ML-r²SCAN predicts that C6H18ClN3O7S (P31c) has an effective d$_{33}$ along the optimum direction of 6.3 pC/N.
ML-r²SCAN gives CdHg$_{7}$Se$_{16}$Zn$_{8}$ (Cc, No. 9) an effective d$_{33}$ along the optimum direction of 4.6 pC/N.